Machine-learning estimates, not calculations

Formula; Functional; Remark; Work of separation per unit area [J/m2]
Pm-3m TmIn3(110) on Fm-3m CaF2(110); ML-estimated r2SCAN+rVV10; this method failed a lab check: work of separation; 0.78
Rb2PbCl6(110) [Fm-3m]/ScAlO3(001) [Pnma] stack; ML-estimated r2SCAN+rVV10; -; 0.56
P4/nmm ZrSiSe(001) on Pnma SrGd2O4(001); ML-estimated r2SCAN+rVV10; this method failed a lab check: work of separation; 0.47
V2AlC(0001) [P63/mmc]/Pd2B(010) [Pnnm] stack; ML-estimated r2SCAN+rVV10; -; 4.03
K(110) [Im-3m]/ZrB12(110) [Fm-3m] stack; ML-estimated r2SCAN+rVV10; -; 1.48
Cmcm CaAg(010) on Cmcm Pd3S(111); ML-estimated r2SCAN+rVV10; -; 2.59
P6/mmm YCu5(10-10) on Pm-3m MgPd(100); ML-estimated r2SCAN+rVV10; -; 3.5
Pd3Sn(100) [Pm-3m]/LaYO3(100) [Pnma] stack; ML-estimated r2SCAN+rVV10; this method failed a lab check: work of separation; 1.52